Estimates, from a fitted model

Table. ML-estimated thermal conductivity k [W/(m K)].
As0.9P0.1Zr = 7.3
TiIrAs = 11
Zn0.9Mg0.1S [F-43m] = 6.8
MgBe2Br2Cl4 = 1.4
Ta3Br8 = 1.4
Na2ZrTeO6 = 3.7
BiPSe3 = 0.9
CrFeO2 = 6.5
SrI0.05Cl1.95 = 1.6
Ag3VTe4 = 0.8
Cd0.28Mn0.72Te = 1.9
ErRb2AgBr6 = 0.41
Sm2Cu2Tc2Ir4O15 = 3.0
Y3Al5S12 = 2.6
Cu0.05As1.7Sb0.2Te2.9 = 0.9
PbGe7 = 4.0
Nb4SiS4 = 3.5
LaCoSeO = 2.5
La0.95Ta0.05CuSeO = 2.1
KYTe2O8 = 2.9
ScGe4Pt = 11
Sb1.8As0.2Se3 = 0.75
Mg12Si2Sn5 = 3.3
TmAlTl2Te4 = 0.45
LiY0.17Lu0.83F4 = 3.9
GeHgS3 = 1.1
H8N9 = 4.1
AgBiSb2Te5 = 0.64
MgBiSeO = 2.2
Tl0.7Cs0.3Ag2I3 = 0.16
Rb3BiTeBr4 = 0.38
Ba3CoNbO9Ta = 2.1